Surrogate-model predictions

Crystal, Space group, Case, Method, Remark, Result
c-BN, -, Cl on N's site next to Zn on B's site, estimated HSE06, -, "binding energy E_b (n-type limit, E_F = E_c, > 0 is attractive) 1.07 eV"
diamond cubic Si, Fd-3m, Pd_Si-Cl_i associate, ML-HSE06, -, "binding energy E_b (E_F = E_v + E_g/2, > 0 is attractive) 0.98 eV"
diamond-cubic C, -, "Sb diffusing interstitially, +3 charge state", estimated r²SCAN, -, migration barrier 5.69 eV
4H-SiC, -, Cl_C-S_C associate, ML-predicted HSE06, -, "binding energy E_b (Cl_C (q = +3) + S_C (q = +2) → (Cl_C–S_C) (q = +5), > 0 is attractive) -2.42 eV"
zincblende GaP, -, "Pd diffusing interstitially, +2 charge state", ML-r²SCAN, -, migration barrier 0.85 eV
2H-WS2, -, Sn_W-F_i associate, ML-HSE06, shallow levels aren't counted, triple acceptor level (2-/3-) below E_c 0.5 eV
zincblende BAs, -, "Pd diffusing interstitially, neutral", ML-r²SCAN, -, migration barrier 1.04 eV
α-quartz SiO2, P3221, Ca_Si-Te_O associate, estimated HSE06, shallow levels aren't counted, double donor level (2+/+) above E_v 1.54 eV